| Formula | Theory | Remark | Conduction band lineup (second layer measured from the first layer) [eV] |
|---|---|---|---|
| MgS1−xTex (x = 0.5625)/GaSb heterostructure, (001) orientation, at the in-plane lattice constant of InAs0.5P0.5 | ML-HSE06 + spin-orbit coupling | this method failed a lab check | -0.40 |
| GaP/Al0.875Ga0.125As0.625P0.375 on Al0.5Ga0.5As(001) | ML-HSE06 + spin-orbit coupling | this method failed a lab check | -0.02 |
| ZnxCd1−xSe (x = 0.375)/CdxMg1−xSe (x = 0.8125) heterostructure, (001) orientation, at the in-plane lattice constant of InP | ML-HSE06 + spin-orbit coupling | this method failed a lab check | -0.02 |
| MgxZn1−xO (x = 0.0625)/InxGa1−xN (x = 0.25) heterostructure, (10−10) orientation, at the in-plane lattice constant of GaN | ML-HSE06 + spin-orbit coupling | this method failed a lab check | -0.35 |
| InxGa1−xAs (x = 0.75)/In0.375Al0.25Ga0.375As0.5625P0.4375 heterostructure, (001) orientation, at the in-plane lattice constant of InP | ML-HSE06 + spin-orbit coupling | this method failed a lab check | 0.62 |
| In0.25Al0.75As0.625Sb0.375/InxGa1−xAs (x = 0.625) heterostructure, (110) orientation, at the in-plane lattice constant of InP | ML-HSE06 + spin-orbit coupling | this method failed a lab check | -0.97 |
| In0.6875Ga0.3125As0.1875P0.8125/AlAs on GaAs(001) | ML-HSE06 + spin-orbit coupling | this method failed a lab check | 0.25 |
| In0.3125Ga0.6875As0.25Sb0.75/AlSb on InAs0.625P0.375(001) | ML-HSE06 + spin-orbit coupling | this method failed a lab check | 0.60 |
| CdSe/AlSb heterostructure, (001) orientation, at the in-plane lattice constant of InP | ML-HSE06 + spin-orbit coupling | this method failed a lab check | 1.07 |
| AlP/Al0.375Ga0.625As0.25P0.75 on GaAs(001) | ML-HSE06 + spin-orbit coupling | this method failed a lab check | 0.37 |
| Si0.8125Ge0.125Sn0.0625/AlAs1−xSbx (x = 0.8125) heterostructure, (001) orientation, at the in-plane lattice constant of InP | ML-HSE06 + spin-orbit coupling | this method failed a lab check | 0.77 |
| Al0.375Ga0.625Sb/AlSb on InP(001) | ML-HSE06 + spin-orbit coupling | this method failed a lab check | -0.12 |
| GaSb/InAs1−xSbx (x = 0.125) heterostructure, (001) orientation, at the in-plane lattice constant of Al0.0625Ga0.9375Sb | ML-HSE06 + spin-orbit coupling | this method failed a lab check | -0.88 |
| In0.0625Al0.4375Ga0.5N/MgxZn1−xO (x = 0.125) heterostructure, (10−10) orientation, at the in-plane lattice constant of ZnO | ML-HSE06 + spin-orbit coupling | this method failed a lab check | -0.43 |
| Hg0.625Zn0.375S0.8125Te0.1875/Si1−xGex (x = 0.25) heterostructure, (001) orientation, at the in-plane lattice constant of Zn0.0625Cd0.9375S | ML-HSE06 + spin-orbit coupling | this method failed a lab check | 0.36 |
| InxAl1−xN (x = 0.125)/AlxGa1−xN (x = 0.875) heterostructure, (0001) orientation, at the in-plane lattice constant of Mg0.0625Zn0.9375O | ML-HSE06 + spin-orbit coupling | this method failed a lab check | 0.43 |
| InxAl1−xP (x = 0.25)/AlxGa1−xAs (x = 0.125) heterostructure, (001) orientation, at the in-plane lattice constant of GaAs | ML-HSE06 + spin-orbit coupling | this method failed a lab check | 0.16 |
| InP/In0.4375Ga0.5625As0.3125Sb0.6875 on GaSb(001) | ML-HSE06 + spin-orbit coupling | this method failed a lab check | 0.04 |
| ZnSe1−xTex (x = 0.6875)/InAs heterostructure, (001) orientation, at the in-plane lattice constant of CdTe | ML-HSE06 + spin-orbit coupling | this method failed a lab check | -1.09 |
| InxGa1−xAs (x = 0.8125)/InAs1−xPx (x = 0.125) heterostructure, (001) orientation, at the in-plane lattice constant of In0.125Al0.875Sb | ML-HSE06 + spin-orbit coupling | this method failed a lab check | 0.07 |
| In0.4375Al0.5625As0.75P0.25/In0.4375Ga0.5625As0.5625P0.4375 on In0.25Al0.75As(001) | ML-HSE06 + spin-orbit coupling | this method failed a lab check | -0.46 |
| AlxGa1−xAs (x = 0.375)/AlxGa1−xAs (x = 0.6875) heterostructure, (110) orientation, at the in-plane lattice constant of GaAs0.5Sb0.5 | ML-HSE06 + spin-orbit coupling | this method failed a lab check | 0.31 |
| In0.375Ga0.625As0.8125Sb0.1875/InAs on InP(001) | ML-HSE06 + spin-orbit coupling | this method failed a lab check | -0.25 |
| InxGa1−xAs (x = 0.875)/In0.3125Ga0.6875As0.9375Sb0.0625 heterostructure, (001) orientation, at the in-plane lattice constant of AlP | ML-HSE06 + spin-orbit coupling | this method failed a lab check | 0.36 |
| InP/AlSb heterostructure, (110) orientation, at the in-plane lattice constant of InP | ML-HSE06 + spin-orbit coupling | this method failed a lab check | 0.47 |
| InxGa1−xP (x = 0.5)/Si1−xSnx (x = 0.125) heterostructure, (001) orientation, at the in-plane lattice constant of Si | ML-HSE06 + spin-orbit coupling | this method failed a lab check | -0.39 |
| AlxGa1−xSb (x = 0.0625)/In0.1875Al0.25Ga0.5625Sb heterostructure, (001) orientation, at the in-plane lattice constant of GaSb | ML-HSE06 + spin-orbit coupling | this method failed a lab check | 0.16 |
| In0.125Al0.8125Ga0.0625N/InxAl1−xN (x = 0.375) heterostructure, (0001) orientation, at the in-plane lattice constant of GaN | ML-HSE06 + spin-orbit coupling | this method failed a lab check | -0.97 |
| GaP0.6875Sb0.3125/In0.625Al0.25Ga0.125P on Al0.9375Ga0.0625As(001) | ML-HSE06 + spin-orbit coupling | this method failed a lab check | -0.08 |
| MgxZn1−xO (x = 0.1875)/AlP heterostructure, (0001) orientation, at the in-plane lattice constant of ZnO | ML-HSE06 + spin-orbit coupling | this method failed a lab check | 0.04 |
| Zn0.75Mg0.25Se0.25Te0.75/In0.875Ga0.125P on InP(001) | ML-HSE06 + spin-orbit coupling | this method failed a lab check | -0.82 |
| Si0.21875Ge0.78125/Al0.25Ga0.75As on Si0.5Ge0.5(001) | ML-HSE06 + spin-orbit coupling | this method failed a lab check | 0.09 |